Surrogate-model predictions

{"compound": "film of B2 ErMg(111) on CsCl-type TmTl(110)", "method": "estimated r²SCAN+rVV10", "work of separation W_sep [J m-2]": 2.1}
{"compound": "Pm-3m ScPd3(110) on Fm-3m ThO2(110)", "method": "estimated r²SCAN+rVV10", "remark": "this method failed a lab check: work of separation", "work of separation W_sep [J m-2]": 2.1}
{"compound": "Im-3m Nb(110) on P4/nmm LaCuOS(102)", "method": "estimated r²SCAN+rVV10", "remark": "this method failed a lab check: work of separation", "work of separation W_sep [J m-2]": 1.8}
{"compound": "film of monoclinic Pt₃Si(101̄) on hexagonal LaCu₂(101̄1)", "method": "estimated r²SCAN+rVV10", "work of separation W_sep [J m-2]": 3.3}
{"compound": "film of cubic Ir(110) on hexagonal LiO(101̄0)", "method": "estimated r²SCAN+rVV10", "remark": "this method failed a lab check: work of separation", "work of separation W_sep [J m-2]": 1}
{"compound": "film of cubic MgPd(111) on orthorhombic ZrTe₅(010)", "method": "estimated r²SCAN+rVV10", "work of separation W_sep [J m-2]": 1.2}
{"compound": "film of L12 NbRh₃(111) on cubic Ir(110)", "method": "estimated r²SCAN+rVV10", "work of separation W_sep [J m-2]": 5.1}
{"compound": "Ag(001) bonded to NaTaO₃(010)", "method": "estimated r²SCAN+rVV10", "remark": "this method failed a lab check: a work of adhesion's change between two substrates", "work of separation W_sep [J m-2]": 0.6}